{"compound": "F1 I1 O1 Sn2", "space_group": "P21/c, monoclinic", "system": "(010) surface, from the bulk band edges", "method": "ML-HSE06", "VBM depth below vacuum [eV]": 5.68}